Estimates, from a fitted model

# ML-estimated fundamental gap [eV]; ML-estimated Debye temperature [K]; ML-estimated thermal conductivity [W m⁻¹ K⁻¹]
Cd0.95Ca0.05O | 2.69, 339, 4.71
Al2CdLuO8Ta | 4.40, 438, 1.71
K1.92Rb0.08ZnSi4O10 | 6.51, 449, 1.97
KNbO7S2 | 3.73, 303, 1.88
STe7Zn8 | 2.20, 231, 4.01
Ga2PbSiS6 | 2.78, 243, 0.91
AgTbSiSe4 | 2.12, 206, 0.71
Ag1.97Na0.03MoI4O14 | 3.02, 217, 0.72
Cs2.25K0.75BeF5 | 9.32, 206, 0.75
KMn3O6Sn2 | 2.36, 336, 2.47
Sm0.7Fe0.3I3 | 1.98, 120, 0.52
AgIn2.2Ga0.8Se5 (No. 1) | 1.49, 191, 0.87
Br2CuO6 | 2.82, 239, 2.11
Cl4I2K2Zr | 2.83, 153, 0.73
In1.44Cu0.56Se2.05 | 1.14, 209, 2.67
SbH4NI6 | 1.63, 121, 0.76
InP0.3N0.7 | 0.66, 343, 25.0
Ca2ClH3 | 3.39, 476, 4.11
K4Na2Mo2PdO10 | 2.33, 313, 1.59
Mg0.75Hg6.75As4S6 | 1.55, 160, 0.462
Ge0.33TePb0.67 | 0.39, 171, 0.98
Ba2InS5Y | 2.98, 259, 1.05
B2Co4H2O18Si4Sn (No. 2) | 3.61, 548, 2.61
rubidium hydrosulfide | 4.42, 175, 1.53